Machine-learning estimates, not calculations

MgO, Zr_Mg-Zr_Mg associate
functional: ML-DFT-HSE06
binding energy (positive = bound) for Zr_Mg•• + Zr_Mg•• ⇌ (Zr_Mg-Zr_Mg)••••: -1.73 eV

monoclinic ZrO₂, Ba_Zr-W_Zr associate
functional: ML-DFT-HSE06
binding energy (positive = bound) for Ba_Zr′′ + W_Zr• ⇌ (Ba_Zr-W_Zr)′: 0.7 eV

antiferrodistortive SrTiO₃, Ga_Sr-V_Sr associate
functional: estimated DFT-HSE06
binding energy (positive = bound) for Ga_Sr′ + V_Sr′′ ⇌ (Ga_Sr-V_Sr)′′′: -0.05 eV

InGaZnO₄ in P2/m, no. 10, S_O-Crᵢ associate, an ordered alloy
functional: estimated DFT-HSE06
binding energy (positive = bound) for S_O× + Crᵢ• ⇌ (S_O-Crᵢ)•: 0.2 eV

quartz (SiO₂) in P3₂21, no. 154, Cd_Si-Crᵢ associate
functional: estimated DFT-HSE06
binding energy (positive = bound) for Fermi energy at mid-gap: 2.99 eV

cubic In₂O₃, Hf_In-Nᵢ associate
functional: ML-DFT-HSE06
binding energy (positive = bound) for Hf_In• + Nᵢ× ⇌ (Hf_In-Nᵢ)•: 0.39 eV

AlN, Na_Al-V_N associate
functional: surrogate DFT-HSE06
binding energy (positive = bound) for neutral defects: 6.09 eV

ferroelectric orthorhombic HfO₂, Nb_Hf-Sn_Hf associate
functional: ML-estimated DFT-HSE06
binding energy (positive = bound) for neutral defects: 0.08 eV